Surrogate-model predictions

ML-r²SCAN+rVV10 predicts that I4/mmm Sm2O2Te(103) on R-3m Sr2NI(11-20) has a work of separation W_sep of 0.86 J/m2.

ML-r²SCAN+rVV10 gives tetragonal FePt (101) deposited on body-centered tetragonal In (001) a work of separation W_sep of 2.39 J/m2.

ML-r²SCAN+rVV10 gives anti-PbCl2-type Cs2S (001) deposited on tetragonal AgGaSe2 (110) a work of separation W_sep of 0.43 J/m2.

ML-r²SCAN+rVV10 gives cubic RuAl (110) deposited on tetragonal CoGa3 (001) a work of separation W_sep of 3.38 J/m2.

ML-r²SCAN+rVV10 predicts that cubic ThN (100) deposited on Chevrel-phase Mo3Te4 (10-11) has a work of separation W_sep of 1.82 J/m2.

ML-r²SCAN+rVV10 predicts that cubic Fe (100) deposited on rock-salt NaI (100) (remark: this method failed a lab check: work of separation) has a work of separation W_sep of 0.43 J/m2.

ML-r²SCAN+rVV10 gives zircon-type ZrSiO4 (100) deposited on cubic ZnSe2 (100) a work of separation W_sep of 0.51 J/m2.

ML-r²SCAN+rVV10 gives orthorhombic HfSi (210) deposited on HfO2 (001) [Pbca] (remark: this method failed a lab check: work of separation) a work of separation W_sep of 2.08 J/m2.

ML-r²SCAN+rVV10 gives body-centered tetragonal In (110) deposited on tetragonal Mo5Si3 (100) a work of separation W_sep of 2.78 J/m2.

ML-r²SCAN+rVV10 predicts that L12 VIr3 (110) deposited on tetragonal CdZnTe2 (100) [zincblende (110)] (remark: this method failed a lab check: work of separation) has a work of separation W_sep of 2.03 J/m2.

ML-r²SCAN+rVV10 gives tetragonal CoPt (001) deposited on tetragonal W2B (001) a work of separation W_sep of 6.24 J/m2.

ML-r²SCAN+rVV10 gives tetragonal WSi2 (001) deposited on pyrite-type CuS2 (110) a work of separation W_sep of 1.84 J/m2.

ML-r²SCAN+rVV10 predicts that trigonal ZrS2 (0001) deposited on rhombohedral GaF3 (0001) has a work of separation W_sep of 0.12 J/m2.

ML-r²SCAN+rVV10 predicts that cubic ScPt3 (100) deposited on cubic SrTiO3 (110) (remark: this method failed a lab check: work of separation) has a work of separation W_sep of 1.75 J/m2.

ML-r²SCAN+rVV10 predicts that hexagonal NiAs (10-11) deposited on orthorhombic CaSO4 (001) (remark: this method failed a lab check: work of separation) has a work of separation W_sep of 0.45 J/m2.

ML-r²SCAN+rVV10 gives a film of V (110) on Mo2C (101) (ζ-Fe2N type) (remark: this method has passed no lab check, and failed one on pairs that react) a work of separation W_sep of 5.13 J/m2.

ML-r²SCAN+rVV10 gives tetragonal SnO (001) deposited on rhombohedral LiTaO3 (11-20) a work of separation W_sep of 0.46 J/m2.

ML-r²SCAN+rVV10 predicts that a film of TiAl (101) on CdF2 (111) (fluorite type) (remark: this method failed a lab check: a work of adhesion's change between two substrates) has a work of separation W_sep of 1.93 J/m2.

ML-r²SCAN+rVV10 predicts that TiO2 (100) [P4_2/mnm] deposited on ε-ZnO2H2 (010) has a work of separation W_sep of 1.23 J/m2.

ML-r²SCAN+rVV10 predicts that cubic Li2Te (110) deposited on tetragonal AlInP2 (112) [zincblende (110)] has a work of separation W_sep of 0.42 J/m2.

ML-r²SCAN+rVV10 predicts that I4/mmm NbGa3(101) on R-3m Ge4As2Te7(0001) (remark: this method failed a lab check: work of separation) has a work of separation W_sep of 1.18 J/m2.

ML-r²SCAN+rVV10 predicts that orthorhombic Ti3B4 (001) deposited on monoclinic TiO (20-1) has a work of separation W_sep of 2.08 J/m2.

ML-r²SCAN+rVV10 predicts that a film of Os (0001) on AlPO4 (10−12) (berlinite type) (remark: this method failed a lab check: a work of adhesion's change between two substrates) has a work of separation W_sep of 1.03 J/m2.

ML-r²SCAN+rVV10 predicts that rock-salt ThSe (100) deposited on cubic Ir3Ge7 (110) has a work of separation W_sep of 2.07 J/m2.

ML-r²SCAN+rVV10 predicts that hcp Os (10-11) deposited on rhombohedral CaPdF6 (01-12) (remark: this method failed a lab check: work of separation) has a work of separation W_sep of 3.13 J/m2.

ML-r²SCAN+rVV10 gives Fm-3m Co2FeAl(110) on P-3m1 Ba3MgNb2O9(11-20) (remark: this method failed a lab check: work of separation) a work of separation W_sep of 1.31 J/m2.

ML-r²SCAN+rVV10 predicts that tetragonal Hf5Te4 (110) deposited on PbFCl-type LaSF (001) (remark: this method failed a lab check: work of separation) has a work of separation W_sep of 0.75 J/m2.

ML-r²SCAN+rVV10 predicts that I4/m Ti4O5(101) on Fm-3m InTe(111) has a work of separation W_sep of 2.29 J/m2.

ML-r²SCAN+rVV10 gives P6/mmm AlB2(0001) on Fm-3m TaN(100) a work of separation W_sep of 3.38 J/m2.

ML-r²SCAN+rVV10 predicts that fcc Al (100) deposited on D022 NbGa3 (101) has a work of separation W_sep of 2.47 J/m2.

ML-r²SCAN+rVV10 gives I4/mcm Mo5Si3(110) on I4/mmm Mn2Au(110) a work of separation W_sep of 3.27 J/m2.

ML-r²SCAN+rVV10 gives monoclinic Y2Si2O7 (010) deposited on cubic Li2AgSb (110) a work of separation W_sep of 1.32 J/m2.